CaMnCoAs2 in I-4m2; ML-DFT-r2SCAN; reflectance (dip in reflectance): 35.0 %